Estimated by a model fitted to DFT

According to ML-estimated r2SCAN+rVV10, Fm-3m ThGe(100) on P42/mnm SnO2(100) (remark: this method failed a lab check: work of separation) has a work of separation of 1.9 J/m².

At the ML-estimated r2SCAN+rVV10 level, the CoAl(110)/Sr2TiO4(001) interface (remark: this method failed a lab check: a work of adhesion's change between two substrates) shows a work of separation of 0.9 J/m².

According to ML-estimated r2SCAN+rVV10, the rhombohedral CaPtF6(01-12)/trigonal GeO2(10-10) interface has a work of separation of 1.6 J/m².

According to ML-estimated r2SCAN+rVV10, Cmcm SrSn(001) on I-42d CuAlS2(101) (remark: this method failed a lab check: work of separation) has a work of separation of 1.3 J/m².

According to ML-estimated r2SCAN+rVV10, the orthorhombic Ga(111)/cubic Al(111) interface has a work of separation of 1.6 J/m².

According to ML-estimated r2SCAN+rVV10, P-62m Pt2Ge(10-11) on Cmcm InI(010) (remark: this method failed a lab check: work of separation) has a work of separation of 1.2 J/m².

At the ML-estimated r2SCAN+rVV10 level, the Ba(110)/Al-terminated Ti2AlC(0001) interface (remark: this method has passed no lab check, and failed one on pairs that react) shows a work of separation of 1.5 J/m².

According to ML-estimated r2SCAN+rVV10, the monoclinic Ta6S(001)/orthorhombic Ni2Ge(100) interface has a work of separation of 4.5 J/m².